A fitted model's guesses for real and hypothetical materials

Q: What does ML-HSE give for Cl on S's site in Er2HfS5 (Pnma) (remark: further charges may be stable; 4f levels left out)?
A: The ε(+1/0) − E_v is 2.05 eV.

Task: estimate the ML-r²SCAN result for Zr4PdCu3 (Cm).
Answer: estimated bandgap energy 0.00 eV

Task: estimate the ML-r2SCAN+rVV10 result for CsHgCl3 (Pnma) (remark: without LO-TO splitting).
Answer: ω_max(Γ) 291 cm-1

Task: estimate the ML-r2SCAN+rVV10 result for Cu3Au(111) in contact with NbSi2(11−21) (remark: this method failed a lab check).
Answer: interfacial work of separation 2.94 J/m2

Task: estimate the ML-r2SCAN+U result for F6 Sr1 W1 (P-1, #2).
Answer: m_e* 19.4 m0

Q: What does ML-r²SCAN give for Ag2 Ca6 N1 Si1 (P2_1/c, #14)?
A: The unscreened plasma frequency is 2.01 eV.

Task: estimate the ML-r²SCAN result for a neutral Co vacancy in Co1 Ga1 Mn2 (Fm-3m, #225) (Co-rich).
Answer: E_f 1.12 eV

Task: estimate the ML-r²SCAN result for the crystalline Ta3Sn–ZrO2 interface (remark: a learned potential made the glass; this method failed a lab check).
Answer: effective work function of the metal on the dielectric 3.77 eV